Surrogate-model predictions for real and hypothetical materials (not first-principles results).

Compound & Functional & Remark & Work of separation [J/m²] \\
\hline
Fm-3m PtSn2(110) on Fd-3m ZnGa2O4(110), fit 2 & ML-r2SCAN+rVV10 & this method failed a lab check & 1.04 \\
B2 HoRh(110) on top of cubic V3Sn(100) & ML-r2SCAN+rVV10 & this method failed a lab check & 3.00 \\
zinc-blende ZnTe(111)B on top of rhombohedral Al2O3(0001) & ML-r2SCAN+rVV10 & this method failed a lab check & 1.07 \\
cubic PtAl(100) on top of MAX-phase Zr2InN(0001) & ML-r2SCAN+rVV10 & this method failed a lab check & 3.82 \\
hexagonal Nb2AlC(0001) on top of rhombohedral BaSiF6(11-20) & ML-r2SCAN+rVV10 & this method failed a lab check & 0.62 \\
rhombohedral Bi2Te2Se(0001) on top of tetragonal AlGaAs2(100) [zincblende (110)] & ML-r2SCAN+rVV10 & this method failed a lab check & 0.25 \\
Fd-3m TiW(111) [bcc (111)] on C2/c Nb2O5(100) & ML-r2SCAN+rVV10 & this method failed a lab check & 3.68 \\
trigonal SiO2(10-10) on top of tetragonal MnPd(001) & ML-r2SCAN+rVV10 & this method failed a lab check & 2.90 \\
rock-salt NaI(100) on top of cubic SrTiO3(100), fit 4 & ML-r2SCAN+rVV10 & this method failed a lab check & 0.53 \\
tetragonal TiSb2(112) on top of orthorhombic NbB(001), fit 2 & ML-r2SCAN+rVV10 & this method failed a lab check & 2.69 \\
Fm-3m Ar(100) on P4/mmm NbIr(110) & ML-r2SCAN+rVV10 & this method failed a lab check & 0.31 \\
P63/mmc BN(0001) on P4/nmm LaSF(101), fit 2 & ML-r2SCAN+rVV10 & this method failed a lab check & 0.33 \\